Properties predicted by machine learning (not first-principles results).

Q: What does ML-HSE06 hybrid DFT give for non-crystalline Ta–Ge–Te–Se (9 at.% Ta, 32 at.% Ge, 22 at.% Te and 37 at.% Se) (remark: a learned potential made the glass)?
A: The predicted E<sub>g</sub> (without band tails) is 1.68 eV.

Q: What does ML-r²SCAN+D3 give for non-crystalline Ge–As–Te (13 at.% Ge, 18 at.% As and 69 at.% Te) (remark: a learned potential made the glass)?
A: The predicted E<sub>g</sub> (without band tails) is 0.97 eV.

Task: estimate the ML-r²SCAN+D3 result for non-crystalline Ge–Te–Se–S (31 at.% Ge, 33 at.% Te, 9 at.% Se and 27 at.% S) (remark: a learned potential made the glass).
Answer: predicted E<sub>g</sub> (without band tails) 1.28 eV

Q: What does ML-r²SCAN+D3 give for amorphous Ga38Si6Te56 (remark: a learned potential made the glass)?
A: The predicted E<sub>g</sub> (without band tails) is 1.37 eV.

Q: What does ML-HSE06 hybrid DFT give for amorphous Ga27Al3Se70 (remark: a learned potential made the glass)?
A: The predicted E<sub>g</sub> (without band tails) is 2.05 eV.

Q: What does ML-r²SCAN+D3 give for amorphous Se26Te74 (remark: a learned potential made the glass)?
A: The predicted E<sub>g</sub> (without band tails) is 0.88 eV.

Task: estimate the ML-HSE06 hybrid DFT result for non-crystalline Ge–As–Te–Se (6 at.% Ge, 36 at.% As, 34 at.% Te and 24 at.% Se) (remark: a learned potential made the glass).
Answer: predicted E<sub>g</sub> (without band tails) 1.65 eV

Task: estimate the ML-r2SCAN meta-GGA result for non-crystalline Si-Ta-O-N (cation ratio Si:Ta = 55:45, N/(N+O) = 0.27) (remark: a learned potential made the glass).
Answer: predicted electronic band gap taking tail states into account 2.53 eV

Task: estimate the ML-r²SCAN+D3 result for amorphous As18Si18Sb8Te49Se7 (remark: a learned potential made the glass).
Answer: predicted E<sub>g</sub> (without band tails) 1.26 eV

Task: estimate the ML-r2SCAN meta-GGA result for non-crystalline AlSiLaO<sub>x</sub> (Al:Si:La = 41:40:19) (remark: a learned potential made the glass).
Answer: predicted electronic band gap taking tail states into account 4.32 eV

Task: estimate the ML-r2SCAN meta-GGA result for non-crystalline SiYAlTiO<sub>x</sub> (Si:Y:Al:Ti = 62:18:11:9) (remark: a learned potential made the glass).
Answer: predicted electronic band gap taking tail states into account 3.48 eV

Q: What does ML-r²SCAN+D3 give for non-crystalline Ge–Sb–Se (23 at.% Ge, 9 at.% Sb and 68 at.% Se) (remark: a learned potential made the glass)?
A: The predicted E<sub>g</sub> (without band tails) is 1.73 eV.

Task: estimate the ML-r2SCAN meta-GGA result for non-crystalline Si-Sr-La-O-N (cation ratio Si:Sr:La = 71:26:3, N/(N+O) = 0.28) (remark: a learned potential made the glass).
Answer: predicted electronic band gap taking tail states into account 3.42 eV

Task: estimate the ML-HSE06 hybrid DFT result for amorphous Sn30Ge16S54 (remark: a learned potential made the glass).
Answer: predicted E<sub>g</sub> (without band tails) 2.25 eV

Task: estimate the ML-r2SCAN meta-GGA result for non-crystalline GeScO<sub>x</sub> (Ge:Sc = 65:35) (remark: a learned potential made the glass).
Answer: predicted electronic band gap taking tail states into account 3.73 eV

Q: What does ML-r²SCAN+D3 give for amorphous As33Sb10Si4Se34Te19 (remark: a learned potential made the glass)?
A: The predicted E<sub>g</sub> (without band tails) is 1.40 eV.

Task: estimate the ML-r2SCAN meta-GGA result for amorphous Si91Ti5Y4 oxide (remark: a learned potential made the glass).
Answer: predicted electronic band gap taking tail states into account 4.07 eV

Q: What does ML-r2SCAN meta-GGA give for non-crystalline Si-Ta-La-O-N (cation ratio Si:Ta:La = 76:12:12, N/(N+O) = 0.1) (remark: a learned potential made the glass)?
A: The predicted electronic band gap taking tail states into account is 3.32 eV.

Q: What does ML-r2SCAN meta-GGA give for non-crystalline Si-La-Ti-O-N (cation ratio Si:La:Ti = 85:11:4, N/(N+O) = 0.21) (remark: a learned potential made the glass)?
A: The predicted electronic band gap taking tail states into account is 2.66 eV.

Task: estimate the ML-HSE06 hybrid DFT result for non-crystalline Y-Si-O-N (cation ratio Y:Si = 61:39, N/(N+O) = 0.4) (remark: a learned potential made the glass).
Answer: predicted electronic band gap taking tail states into account 3.98 eV

Q: What does ML-HSE06 hybrid DFT give for non-crystalline Si-Ta-Y-O-N (cation ratio Si:Ta:Y = 58:28:14, N/(N+O) = 0.14) (remark: a learned potential made the glass)?
A: The predicted electronic band gap taking tail states into account is 4.12 eV.

Task: estimate the ML-HSE06 hybrid DFT result for amorphous Si72Sc20Sr8 oxynitride with 15% N (remark: a learned potential made the glass).
Answer: predicted electronic band gap taking tail states into account 4.70 eV

Q: What does ML-HSE06 hybrid DFT give for non-crystalline SiLaMgO<sub>x</sub> (Si:La:Mg = 64:30:6) (remark: a learned potential made the glass)?
A: The predicted electronic band gap taking tail states into account is 5.78 eV.

Q: What does ML-HSE06 hybrid DFT give for amorphous As28Si11Te61 (remark: a learned potential made the glass)?
A: The predicted E<sub>g</sub> (without band tails) is 1.46 eV.

Task: estimate the ML-r2SCAN meta-GGA result for amorphous Y50Si42Sm8 oxide (remark: a learned potential made the glass).
Answer: predicted electronic band gap taking tail states into account 4.55 eV

Task: estimate the ML-HSE06 hybrid DFT result for non-crystalline Ge–Si–Te–Se (24 at.% Ge, 38 at.% Si, 13 at.% Te and 25 at.% Se) (remark: a learned potential made the glass).
Answer: predicted E<sub>g</sub> (without band tails) 1.73 eV

Task: estimate the ML-r²SCAN+D3 result for non-crystalline Si–Se–S (22 at.% Si, 17 at.% Se and 61 at.% S) (remark: a learned potential made the glass).
Answer: predicted E<sub>g</sub> (without band tails) 2.52 eV

Task: estimate the ML-HSE06 hybrid DFT result for amorphous Ge57Mg43 oxide (remark: a learned potential made the glass).
Answer: predicted electronic band gap taking tail states into account 4.54 eV

Task: estimate the ML-HSE06 hybrid DFT result for non-crystalline Ge–Si–S (43 at.% Ge, 17 at.% Si and 40 at.% S) (remark: a learned potential made the glass).
Answer: predicted E<sub>g</sub> (without band tails) 1.91 eV

Q: What does ML-HSE06 hybrid DFT give for amorphous Si69Y28Ti3 oxide (remark: a learned potential made the glass)?
A: The predicted electronic band gap taking tail states into account is 5.19 eV.

Q: What does ML-HSE06 hybrid DFT give for non-crystalline SiYTiO<sub>x</sub> (Si:Y:Ti = 40:33:27) (remark: a learned potential made the glass)?
A: The predicted electronic band gap taking tail states into account is 4.60 eV.

Task: estimate the ML-r2SCAN meta-GGA result for non-crystalline aluminum tantalum silicon oxide (Ta/(Al+Ta+Si) = 0.14, Si/(Al+Ta+Si) = 0.05) (remark: a learned potential made the glass).
Answer: predicted electronic band gap taking tail states into account 3.99 eV